Machine-learning estimates, not calculations

* P-6m2 LiPd(0001) on Pm-3m YB6(111): surrogate r²SCAN+rVV10 ideal work of separation 2.23 J/m²
* film of monoclinic Pt3Si (11-1) on hexagonal Sr (0001): surrogate r²SCAN+rVV10 ideal work of separation 2.96 J/m²
* P21/m Nb2Se3(10-1) on Pnma NiGe(001): surrogate r²SCAN+rVV10 ideal work of separation 0.92 J/m²
* P63/mmc Re(10-10) on I4/mmm OsAl2(001): surrogate r²SCAN+rVV10 (remark: this method failed a lab check: work of separation) ideal work of separation 3.85 J/m²
* film of bct In (101) on cubic NdB6 (111): surrogate r²SCAN+rVV10 ideal work of separation 1.01 J/m²
* film of orthorhombic Ca2SnO4 (111) on cubic GaP (110): surrogate r²SCAN+rVV10 ideal work of separation 0.93 J/m²
* film of orthorhombic NiGe (011) on wurtzite-stannite Cu2HgSiSe4 (010): surrogate r²SCAN+rVV10 (remark: this method failed a lab check: work of separation) ideal work of separation 0.78 J/m²
* Pm-3m TiIr3(110) on Fm-3m ZrN(100): surrogate r²SCAN+rVV10 ideal work of separation 3.43 J/m²
* film of orthorhombic WTe2 (001) on face-centered cubic Ni (110): surrogate r²SCAN+rVV10 ideal work of separation 1.7 J/m²
* film of cubic LaPt2 (111) on hexagonal Ti3Se4 (10-10): surrogate r²SCAN+rVV10 ideal work of separation 2.18 J/m²
* film of tetragonal Nb5Te4 (110) on orthorhombic K2PtS2 (001): surrogate r²SCAN+rVV10 (remark: this method failed a lab check: work of separation) ideal work of separation 0.31 J/m²
* Al (001)–TiSi (210) interface: surrogate r²SCAN+rVV10 (remark: this method has passed no lab check, and failed one on pairs that react) ideal work of separation 2.16 J/m²
* R-3 MnTiO3(01-12) on Cmc21 Zn2PN3(100): surrogate r²SCAN+rVV10 ideal work of separation 2.19 J/m²
* film of cubic RuTe2 (100) on tetragonal HgCdTe2 (100) [zincblende (110)]: surrogate r²SCAN+rVV10 ideal work of separation 0.57 J/m²
* P6/mmm CoSn(20-21) on Fd-3m ZrW2(111): surrogate r²SCAN+rVV10 ideal work of separation 4.21 J/m²
* film of hexagonal VP (10-10) on cubic LaPd3 (110): surrogate r²SCAN+rVV10 ideal work of separation 2.78 J/m²
* film of antiperovskite Ti3AlC (111) on cubic NaBr (110): surrogate r²SCAN+rVV10 (remark: this method failed a lab check: work of separation) ideal work of separation 0.8 J/m²
* film of orthorhombic ZrSi (111) on body-centered cubic Mo (100): surrogate r²SCAN+rVV10 ideal work of separation 4.05 J/m²
* film of cubic GaN (111)B on rhombohedral KLaO2 (0001): surrogate r²SCAN+rVV10 ideal work of separation 1 J/m²
* film of tetragonal MgSiAs2 (001) on cubic MgAl2O4 (100): surrogate r²SCAN+rVV10 ideal work of separation 2.56 J/m²
* Cmcm ZrGe2(001) on Fm-3m KCl(100): surrogate r²SCAN+rVV10 (remark: this method failed a lab check: work of separation) ideal work of separation 0.38 J/m²
* Pnma Ni2Si(001) on Fm-3m Na2O(111): surrogate r²SCAN+rVV10 (remark: this method failed a lab check: work of separation) ideal work of separation 1.06 J/m²
* film of cubic HfC (100) on tetragonal NbP (001): surrogate r²SCAN+rVV10 ideal work of separation 5.19 J/m²
* film of antifluorite Na2Te (110) on tetragonal PtS (101): surrogate r²SCAN+rVV10 ideal work of separation 1.23 J/m²